Machine-learning estimates for possibly hypothetical materials.

Calculations on MgCd3Se4 (space group Pmn21) with ML-r²SCAN+rVV10 yield an estimated E_gap of 1.6 eV.
Calculations on Ag2BaSnSe4(001) [I222] covered by Ru2Si(010) [Pnma] with ML-r²SCAN+rVV10 (remark: this method failed a lab check) yield a work of separation of 1.6 J m-2.
Calculations on P4S3O3 (space group Cmcm, orthorhombic) with ML-r2SCAN yield an incompressibility of 13 GPa.
Calculations on interstitial W in Cu2WO6 (space group Pbcn) (in the growth that favours it most) with ML-r²SCAN with HSE06 band edges (remark: further charges may be stable) yield a formation energy with the Fermi level at midgap of 2.3 eV.
With ML-r2SCAN, we obtain for a dilute Cu solute in Mn (space group I-43m) an enthalpy of solution from the pure element of -0.1 eV.
Calculations on NiU2 (space group Cmcm, orthorhombic) with ML-r2SCAN yield a rigidity modulus of 49 GPa.
With an ML model of a learned potential, we obtain for amorphous Al0.45Y0.33Si0.12La0.1O1.56 a mass density of 4.1 g/cc.
Calculations on Zn10H16ClAs (space group P21, monoclinic) with ML-r²SCAN+rVV10 yield a rigidity modulus of 12 GPa.
Calculations on BaTb2Y2Se7 (space group Pnma, orthorhombic) with ML-r2SCAN yield a ΔH_f of -2.3 eV per atom.
With ML-r2SCAN, we obtain for a dilute Se solute in Mo (space group Im-3m) an enthalpy of solution from the pure element of 1.5 eV.
With ML-r2SCAN, we obtain for NdZr12Zn14Te (space group P63mc, hexagonal) (remark: 4f levels left out) an estimated E_gap of 0.0 eV.
Calculations on Sn5H3N3O2 (space group P21/c) with ML-r²SCAN+rVV10 yield an average electron effective mass of 0.7 m0.
Calculations on Ta2O5(CO2) (space group P21/c, monoclinic) with ML-HSE06 yield an estimated E_gap of 4.3 eV.
With ML-r²SCAN+rVV10, we obtain for Ba2ZrO4(001) [I4/mmm] covered by LiNbO3(11-20) [R3c] (remark: this method failed a lab check) a work of separation of 1.0 J m-2.
With ML-r2SCAN, we obtain for Nb5V3O13 (space group P63/m, hexagonal) a mean linear CTE at 300 K of 5 ppm/°C.
Calculations on a β-(In0.125Ga0.875)2O3/β-AlGaO3 heterostructure, pseudomorphic on β-Ga2O3(010) with an ML model of a dielectric-dependent hybrid + spin-orbit coupling (remark: this method failed a lab check) yield a ΔE_c (β-AlGaO3 relative to β-In0.25Ga1.75O3) of 1.3 eV.
With ML-HSE06, we obtain for PbSm2ZrO7 (space group P4122, tetragonal) an electronic part of the relative permittivity (ε_el) of 4.3.
Calculations on the Tb2O2Te(101) [I4/mmm]/KO(111) [Cmce] heterojunction, lattice match 2 with ML-r²SCAN+rVV10 with HSE06 band edges (remark: 4f levels left out) yield a ΔE_v (Tb2O2Te relative to KO) of 1.7 eV.
Calculations on AcBrF2 (space group Pm, monoclinic) with ML-r²SCAN+rVV10 yield an average electron effective mass of 0.5 m0.
With ML-r²SCAN with HSE06's shift, we obtain for amorphous Al0.59Sn0.18Zr0.17Ti0.06O1.71 (remark: a learned potential made the glass; this method failed a lab check) an estimated E_Tauc of 4.4 eV.
Calculations on a neutral vacancy on the Ti sublattice in ZrTi7 (space group R-3m, rhombohedral) (Ti-rich) with ML-r2SCAN yield an E_f of 1.7 eV.
Calculations on B replacing Si in SiO2 (silicon(IV) oxide) (space group P3221, trigonal) with ML-r2SCAN (remark: further charges may be stable) yield a (0/1-) charge transition level above the VBM of 2.6 eV.
Calculations on IrGe on CdS(10-10) with ML-r2SCAN yield an interfacial energy of 1.1 J m-2.
With ML-r²SCAN+rVV10 with HSE06 band edges, we obtain for P42/mnm TaO2(110) on Cmcm Gd3NbO7(010) (remark: this method failed a lab check; 4f levels left out) a Schottky barrier to the conduction band of 1.0 eV.